Estimated by a model fitted to DFT

ML-estimated r²SCAN+rVV10 predicts that P63/mmc Ti(0001) on Fm-3m YP(100) has a work of separation (WoS) of 2.5 J/m². ML-estimated r²SCAN+rVV10 gives PmPo(100) grown on CuTe(001) a work of separation (WoS) of 0.8 J/m². ML-estimated r²SCAN+rVV10 gives Nb(110) grown on LaSeF(0001) (remark: this method failed a lab check: work of separation) a work of separation (WoS) of 1 J/m². ML-estimated r²SCAN+rVV10 gives Cr$_3$Si(100) grown on TmIn$_3$(100) a work of separation (WoS) of 3.3 J/m². ML-estimated r²SCAN+rVV10 predicts that ScAl$_3$(110) grown on SiSe$_2$(010) (remark: this method failed a lab check: work of separation) has a work of separation (WoS) of 0.6 J/m². ML-estimated r²SCAN+rVV10 predicts that Fe(100) grown on Ta$_5$B$_6$(010) has a work of separation (WoS) of 5.3 J/m². ML-estimated r²SCAN+rVV10 gives Sb(0001) on FeB-structured ZrSi(111) (remark: this method has passed no lab check, and failed one on pairs that react) an interfacial cleavage energy of 1.1 J/m². ML-estimated r²SCAN+rVV10 gives TiAl(001) grown on Li(110) a work of separation (WoS) of 2.3 J/m². ML-estimated r²SCAN+rVV10 predicts that Ag(100) grown on SrMg$_2$As$_2$(10$\bar{1}$1) (remark: this method failed a lab check: work of separation) has a work of separation (WoS) of 1 J/m². ML-estimated r²SCAN+rVV10 gives CuS$_2$(110) grown on Cs$_2$ZrCl$_6$(110) (remark: this method failed a lab check: work of separation) a work of separation (WoS) of 0.2 J/m². ML-estimated r²SCAN+rVV10 predicts that SiO$_2$(101) [P4$_1$2$_1$2] grown on MgBe$_2$N$_2$(0001) has a work of separation (WoS) of 1.8 J/m². ML-estimated r²SCAN+rVV10 predicts that Pt$_3$Si(11$\bar{1}$) grown on NaRhO$_2$(0001) (remark: this method failed a lab check: work of separation) has a work of separation (WoS) of 1.2 J/m². ML-estimated r²SCAN+rVV10 predicts that TaIr$_3$(111) grown on WC(10$\bar{1}$0) has a work of separation (WoS) of 5.1 J/m². ML-estimated r²SCAN+rVV10 predicts that Au(111) grown on AgLaOS(001) (remark: this method failed a lab check: work of separation) has a work of separation (WoS) of 1.5 J/m². ML-estimated r²SCAN+rVV10 predicts that NiGe(001) grown on Zr(0001) has a work of separation (WoS) of 4.2 J/m². ML-estimated r²SCAN+rVV10 predicts that Nb(100) grown on Li$_2$AgSb(100) (remark: this method failed a lab check: work of separation) has a work of separation (WoS) of 2.1 J/m². ML-estimated r²SCAN+rVV10 predicts that Nb$_5$B$_6$(010) grown on ThP(100) has a work of separation (WoS) of 2.7 J/m². ML-estimated r²SCAN+rVV10 gives Pm-3m TbZn(111) on P-6m2 GaSe(0001) (remark: this method failed a lab check: work of separation) a work of separation (WoS) of 1.8 J/m². ML-estimated r²SCAN+rVV10 predicts that Pnma NiSi(111) on Im-3m Fe(100) has a work of separation (WoS) of 4.5 J/m². ML-estimated r²SCAN+rVV10 predicts that AlInAs$_2$(100) [zincblende (110)] grown on KNbO$_3$(100) has a work of separation (WoS) of 0.3 J/m². ML-estimated r²SCAN+rVV10 predicts that tetragonal MoO$_2$(101) grown on Er(10$\bar{1}$1) has a work of separation (WoS) of 4.8 J/m². ML-estimated r²SCAN+rVV10 predicts that AuZn(111) grown on CuS(0001) has a work of separation (WoS) of 1.5 J/m². ML-estimated r²SCAN+rVV10 gives ScAs(100) grown on Ni$_3$Sn$_4$(001) a work of separation (WoS) of 1.3 J/m². ML-estimated r²SCAN+rVV10 gives Rh$_2$P(111) grown on LaH$_2$(111) a work of separation (WoS) of 2.9 J/m².